Ge₀.₃As₀.₃₉Sb₀.₃₁ glass by ML-r2SCAN (remark: a learned potential made the glass) -> zero-frequency dielectric constant 27.7
ZrTiOxNy glass (Zr:Ti = 92:8, O:N = 55:45) by ML-r2SCAN (remark: a learned potential made the glass) -> zero-frequency dielectric constant 29.7
amorphous In33Ge24Te30Se13 by ML-r2SCAN (remark: a learned potential made the glass) -> zero-frequency dielectric constant 27.9
In₀.₅₃Ge₀.₂₃Sn₀.₁₆W₀.₀₈O₁.₈₁₅ glass by ML-r2SCAN (remark: a learned potential made the glass) -> zero-frequency dielectric constant 14.1
Ga₀.₅₇Al₀.₄₃O₁.₅ glass by ML-r2SCAN (remark: a learned potential made the glass) -> zero-frequency dielectric constant 10.2
In₀.₅₄Zn₀.₂₂Ga₀.₂Si₀.₀₄O₁.₄₁ glass by ML-r2SCAN (remark: a learned potential made the glass) -> zero-frequency dielectric constant 14.2
Nb₀.₀₇Ge₀.₂₅Se₀.₆₄S₀.₀₄ glass by ML-r2SCAN (remark: a learned potential made the glass) -> zero-frequency dielectric constant 8.6
Al₀.₇₆Ti₀.₁₃Hf₀.₁₁O₁.₆₂ glass by ML-r2SCAN (remark: a learned potential made the glass) -> zero-frequency dielectric constant 11.7